Output of a DFT surrogate for possibly hypothetical materials (not first-principles results).

compound  functional  remark  n-type SBH [eV]
film of HfAl3 on AlN(0001)  ML-r2SCAN with HSE06 band edges  this method failed a lab check  2.61
CaAu5 on c-BN(110)  ML-r2SCAN with HSE06 band edges  this method failed a lab check  2.09
film of Pd3B on SiGe(001)  ML-r2SCAN with HSE06 band edges  this method failed a lab check  0.74
film of PtSn on AlGaN2(0001)  ML-r2SCAN with HSE06 band edges  this method failed a lab check  1.86
film of Ag3Sn on AlN(000-1)  ML-r2SCAN with HSE06 band edges  this method failed a lab check  3.72
film of ZrRu on BeTe(001)  ML-r2SCAN with HSE06 band edges  this method failed a lab check  1.72
Hf2Cu on CdS(10-10)  ML-r2SCAN with HSE06 band edges  this method failed a lab check  0.03
Zr3Si2 on InGaP2(001)  ML-r2SCAN with HSE06 band edges  this method failed a lab check  0.78
Nb3Te on Si(001)  ML-r2SCAN with HSE06 band edges  this method failed a lab check  0.40
film of HfB2 on Si(001), with segregated Cl  ML-r2SCAN with HSE06 band edges  this method failed a lab check  0.42
Zr on SiGe(001)  ML-r2SCAN with HSE06 band edges  this method failed a lab check  0.40
PdCu3 on CdTe(001)  ML-r2SCAN with HSE06 band edges  this method failed a lab check  0.37
film of Ta2Ni on diamond(111)  ML-r2SCAN with HSE06 band edges  this method failed a lab check  4.08
ScCu on Si(111)  ML-r2SCAN with HSE06 band edges  this method failed a lab check  0.15
film of Ni2In3 on c-BN(001)  ML-r2SCAN with HSE06 band edges  this method failed a lab check  3.18
YPt2 on CdZnTe2(110)  ML-r2SCAN with HSE06 band edges  this method failed a lab check  0.43
film of TaN on β-Ga2O3(100)  ML-r2SCAN with HSE06 band edges  this method failed a lab check  0.24
film of LaGe on Ge(111)  ML-r2SCAN with HSE06 band edges  this method failed a lab check  0.50
Rh2P on Cd2SeTe(001)  ML-r2SCAN with HSE06 band edges  this method failed a lab check  0.18
film of ZrNi2Si2 on 4H-SiC(0001)  ML-r2SCAN with HSE06 band edges  this method failed a lab check  1.40
film of Y2Au on β-Ga2O3(100)  ML-r2SCAN with HSE06 band edges  this method failed a lab check  0.06
film of Ti3Ir on CdTe(001)  ML-r2SCAN with HSE06 band edges  this method failed a lab check  0.41
film of VZn3 on GaN(000-1)  ML-r2SCAN with HSE06 band edges  this method failed a lab check  1.64
ZrOs on Si(110)  ML-r2SCAN with HSE06 band edges  this method failed a lab check  0.31